Formula; Symmetry; Functional; B/G ratio
Pd2PtCa2; C2/m, No. 12; ML-r2SCAN; 2.85